Surrogate-model predictions

Compound	Space group	Case	Functional	Remark	Result
baddeleyite-type HfO2	-	Ba_Hf–Fe_i center	surrogate HSE06	shallow levels aren't counted	(4+/2+) CTL above the VBM 0.42 eV
3C-SiC	F-43m, #216	vanadium–vacancy pair moving on the silicon sublattice, net charge 0	estimated r2SCAN	-	migration barrier 4.54 eV
monoclinic ZrO2	P2_1/c, #14	C_i–N_i center	ML-HSE06	-	complex binding energy (E_F at midgap, > 0 is attractive) 2.41 eV